Formula; Space group; Method; B_0 [GPa]
InScZnSe4; Imma; ML-DFT (PBEsol); 65